Wherever a method is named below, the value is a machine-learned estimate of what it would give, not a calculation or measurement. Some random noise has been added.

Density functional theory with ML-r²SCAN+rVV10 puts the relaxed separation energy per unit area for Pd(001) on tungsten carbide-structured MoC(10-10) with 0.20 ML of chlorine trapped beneath the film (remark: this method has passed no lab check, and failed one on pairs that react) at 2.5 J m-2.
For a system consisting of Rh(111)/rutile-structured MgF2(101) with 12.8 chlorine atoms per square nanometre between film and substrate (remark: not checked against measurements), the ML-r2SCAN relaxed work of separation (cost per unit area of detaching the film, with the impurity on the more favourable face) is 0.3 J m-2.
Question: For Ag(001) bonded to Si-terminated A15-structured V3Si(111) with 9.7 chromium atoms per square nanometre in between (remark: this method has passed no lab check, and failed one on pairs that react), what is the relaxed adhesion energy (work per area to split the interface, minimized over which surface keeps the impurity) in ML-r²SCAN+rVV10? Answer: about 2.4 J m-2.
For RuAl(110) on rhombohedral perovskite-structured LaAlO3(10-14) with phosphorus at a dose of 1.2e15 cm^-2 trapped beneath the film (remark: not checked against measurements), the ML-r2SCAN film-substrate work of separation (including relaxation, with the impurity remaining on the surface where it is more stable) is 0.80 J m-2.
For Mo(110) deposited over fluorine at 0.56 monolayer coverage on TaN-terminated ε-Fe2N-structured Ta2N(11-21) (remark: not checked against measurements), we find the ML-r2SCAN work of separation to be 0.6 J m-2.
We consider an overlayer of Ta(110) on N-terminated ε-Fe2N-structured Ta2N(-12-11) with nitrogen at a coverage of 1/4 ML at the buried interface (remark: this method has passed no lab check, and failed one on pairs that react), for which the ML-r²SCAN+rVV10 work of separation (relaxed, with the impurity staying on whichever surface gives the lower energy) is 4.2 J m-2.
According to ML-r²SCAN+rVV10, the work of separation after relaxation for Au(001) in contact with HfO2(111) (baddeleyite type) across an interface containing an amount of sulfur equivalent to 1 ML (remark: this method failed a lab check: a work of adhesion's change between two substrates) equals about 0.5 J m-2.
Applied to Hf-terminated aluminium diboride-structured HfB2(0001) covered first with fluorine at a dose of 3.4e14 cm^-2 and then with Ag(111) (remark: not checked against measurements), ML-r2SCAN gives the work of separation as 2.1 J m-2.
ML-r²SCAN+rVV10 puts the relaxed interfacial work of separation for Cu(001) bonded to zircon-structured HfSiO4(101) with an amount of chlorine equivalent to 0.83 ML in between (remark: this method failed a lab check: a work of adhesion's change between two substrates) at 0.6 J m-2.
The film-substrate work of separation (including relaxation, with the impurity remaining on the surface where it is more stable) for the interface between Ir(001) and rock salt-structured TiN(001) containing 6.2e14 atoms/cm² of boron (remark: not checked against measurements), according to ML-r2SCAN, is 1.8 J m-2.
For the work of separation of Ru(0001) bonded to X1 oxyorthosilicate-structured La2SiO5(-101) with carbon at an areal density of 9.7 nm^-2 in between (remark: not checked against measurements), ML-r2SCAN yields 0.9 J m-2.
The ML-r²SCAN+rVV10 result for the work of separation (relaxed, with the impurity staying on whichever surface gives the lower energy) of In(101) deposited over 1.4e15 atoms/cm² of silicon on rock salt-structured VN(001) (remark: this method has passed no lab check, and failed one on pairs that react) is 1.02 J m-2.
Property: relaxed work of separation (impurity left on the energetically preferred surface); system: the Ag(111)/rock salt-structured VN(001) junction incorporating chromium at 0.58 monolayer coverage (remark: not checked against measurements); ML-r2SCAN value: about 2.1 J m-2.
